Machine-learning estimates, not calculations

[surrogate r2SCAN+rVV10] RbIO3(11-20) with a Ru7B3(11-20) overlayer (remark: this method failed a lab check: work of separation): ideal work of separation (W_sep) = 1.81 J/m^2
[surrogate r2SCAN+rVV10] P4/mmm SrNb4O6(001) on P4/mmm MnIr(110): ideal work of separation (W_sep) = 1.87 J/m^2